A fitted model's guesses (not calculations).

We ran ML-r2SCAN on Rh3Mg on amorphous HfO2 (remark: a learned potential made the glass) and found that its work of separation with slabs frozen at the interface geometry is 2.6 J m-2.
We ran ML-r2SCAN on the largely disordered Sc3V–a-HfO2 interface (remark: a learned potential made the glass) and found that its work of separation with slabs frozen at the interface geometry is 4.5 J m-2.
When the AlCd–a-ZrO2 interface, with 7 interfacial O atoms per nm² is calculated with ML-r2SCAN (remark: a learned potential made the glass), the work of separation with slabs frozen at the interface geometry is 3.9 J m-2.
We ran ML-r2SCAN on AgPt on amorphous Al2O3 with 4.5 O/nm² between them (remark: a learned potential made the glass) and found that its work of separation with slabs frozen at the interface geometry is 2.1 J m-2.
When the Be–a-ZrO2 interface is calculated with ML-r2SCAN (remark: a learned potential made the glass), the work of separation with slabs frozen at the interface geometry is 3.0 J m-2.
We ran ML-r2SCAN on the YBe–a-HfO2 interface, with 7 interfacial O atoms per nm² (remark: a learned potential made the glass) and found that its work of separation with slabs frozen at the interface geometry is 3.4 J m-2.
When V3Ir on amorphous Al2O3 is calculated with ML-r2SCAN (remark: a learned potential made the glass), the work of separation with slabs frozen at the interface geometry is 2.7 J m-2.
We ran ML-r2SCAN on the Mo3Y–a-HfO2 interface (remark: a learned potential made the glass) and found that its work of separation with slabs frozen at the interface geometry is 3.2 J m-2.
When crystalline Hf3Ta on amorphous HfO2 with 7 O/nm² between them is calculated with ML-r2SCAN (remark: a learned potential made the glass), the work of separation with slabs frozen at the interface geometry is 2.9 J m-2.
When the Zr3Ti–a-ZrO2 interface, with 2 interfacial O atoms per nm² is calculated with ML-r2SCAN (remark: a learned potential made the glass), the work of separation with slabs frozen at the interface geometry is 4.2 J m-2.
We ran ML-r2SCAN on the largely disordered Al3Be–a-Al2O3 interface (remark: a learned potential made the glass) and found that its work of separation with slabs frozen at the interface geometry is 1.9 J m-2.
When PtIr on amorphous HfO2 with 2 O/nm² between them is calculated with ML-r2SCAN (remark: a learned potential made the glass), the work of separation with slabs frozen at the interface geometry is 2.0 J m-2.
When the ZnY–a-HfO2 interface, with 4.5 interfacial O atoms per nm² is calculated with ML-r2SCAN (remark: a learned potential made the glass), the work of separation with slabs frozen at the interface geometry is 3.7 J m-2.
We ran ML-r2SCAN on the Os3Ca–a-ZrO2 interface, with 2 interfacial O atoms per nm² (remark: a learned potential made the glass) and found that its work of separation with slabs frozen at the interface geometry is 3.0 J m-2.
When crystalline Nb3YN4 on amorphous HfO2 is calculated with ML-r2SCAN (remark: a learned potential made the glass), the work of separation with slabs frozen at the interface geometry is 2.2 J m-2.
When the crystalline TaC–a-Al2O3 interface, with 2 interfacial O atoms per nm² is calculated with ML-r2SCAN (remark: a learned potential made the glass), the work of separation with slabs frozen at the interface geometry is 3.2 J m-2.
When the crystalline Sn–a-HfSiO4 interface is calculated with ML-r2SCAN (remark: a learned potential made the glass), the work of separation with slabs frozen at the interface geometry is 0.3 J m-2.
When the Ti3Ta–a-ZrO2 interface, with 4.5 interfacial O atoms per nm² is calculated with ML-r2SCAN (remark: a learned potential made the glass), the work of separation with slabs frozen at the interface geometry is 4.1 J m-2.
We ran ML-r2SCAN on Ni3Tl on amorphous ZrO2 (remark: a learned potential made the glass) and found that its work of separation with slabs frozen at the interface geometry is 0.6 J m-2.
We ran ML-r2SCAN on crystalline Cu3Ir on amorphous HfO2 (remark: a learned potential made the glass) and found that its work of separation with slabs frozen at the interface geometry is 1.3 J m-2.
We ran ML-r2SCAN on the MoSi3–a-SiO2 interface (remark: a learned potential made the glass) and found that its work of separation with slabs frozen at the interface geometry is 0.5 J m-2.
When the crystalline WN–a-ZrO2 interface, with 4.5 interfacial O atoms per nm² is calculated with ML-r2SCAN (remark: a learned potential made the glass), the work of separation with slabs frozen at the interface geometry is 4.2 J m-2.
We ran ML-r2SCAN on the Cr3Fe–a-Al2O3 interface (remark: a learned potential made the glass) and found that its work of separation with slabs frozen at the interface geometry is 2.5 J m-2.
When crystalline Hf3Ru on amorphous ZrO2 with 7 O/nm² between them is calculated with ML-r2SCAN (remark: a learned potential made the glass), the work of separation with slabs frozen at the interface geometry is 3.8 J m-2.
We ran ML-r2SCAN on the largely disordered Hf3Cr–a-ZrO2 interface, with 4.5 interfacial O atoms per nm² (remark: a learned potential made the glass) and found that its work of separation with slabs frozen at the interface geometry is 4.1 J m-2.
We ran ML-r2SCAN on the W3La–a-Al2O3 interface (remark: a learned potential made the glass) and found that its work of separation with slabs frozen at the interface geometry is 2.3 J m-2.
When the crystalline Nb3Ti–a-HfSiO4 interface, with 4.5 interfacial O atoms per nm² is calculated with ML-r2SCAN (remark: a learned potential made the glass), the work of separation with slabs frozen at the interface geometry is 1.8 J m-2.
When the crystalline MoPtN2–a-Al2O3 interface is calculated with ML-r2SCAN (remark: a learned potential made the glass), the work of separation with slabs frozen at the interface geometry is 1.6 J m-2.
We ran ML-r2SCAN on the crystalline Zr3ScC4–a-ZrO2 interface (remark: a learned potential made the glass) and found that its work of separation with slabs frozen at the interface geometry is 4.0 J m-2.
When the largely disordered MgSr–a-ZrO2 interface, with 2 interfacial O atoms per nm² is calculated with ML-r2SCAN (remark: a learned potential made the glass), the work of separation with slabs frozen at the interface geometry is 3.5 J m-2.
We ran ML-r2SCAN on the crystalline Mo3TiN4–a-ZrO2 interface (remark: a learned potential made the glass) and found that its work of separation with slabs frozen at the interface geometry is 2.2 J m-2.
We ran ML-r2SCAN on BaGa on amorphous ZrO2 with 7 O/nm² between them (remark: a learned potential made the glass) and found that its work of separation with slabs frozen at the interface geometry is 2.9 J m-2.